Surrogate-model predictions

According to ML-predicted HSE06, the C_i-Cr_i complex in 4H-SiC (P63mc) has a binding energy (attraction positive) for C_i(+1) + Cr_i(+1) → C_i–Cr_i(+2) of 1.69 eV.
According to ML-predicted HSE06, a nearest-neighbor pair of an extra, interstitial Fe atom and a F atom occupying an O site in polar orthorhombic HfO2 has an equilibrium binding energy at the conduction band's bottom of 0.89 eV.
At the ML-HSE06 level, a complex of substitutional Ca on the Zr site and one O atom in an interstitial position at nearest-neighbour separation in Hf0.5Zr0.5O2 in hafnia's polar orthorhombic form, with Hf and Zr in alternate (001) planes shows a binding energy at E_F = mid-gap of 0.01 eV.
According to ML-predicted HSE06, Sr on Al's site next to a vacancy of O in α-Al2O3 (R-3c) (remark: shallow levels aren't counted) has a thermodynamic 0/-1 level above the valence band of 5.1 eV.
At the estimated HSE06 level, Hf on Zn's site next to O on Se's site in zinc-blende ZnSe shows a neutral-state association energy of 0.48 eV.
At the surrogate HSE06 level, the Pt interstitial carrying total charge 0 in GeO2 (rutile) shows a migration barrier of 0.69 eV.
According to ML-HSE06, the Se_O substitutional defect as a nearest neighbour of the V_O defect in beta-Ga2O3 has a binding energy of the complex formed via Se_O(0) + v_O(0) → Se_O–v_O(0) of 0.35 eV.
According to ML-HSE06, substitutional scandium on the silicon sublattice paired with a vacancy on the silicon site in α-quartz SiO2 has a binding energy, neutral complex from neutral partners of 2.88 eV.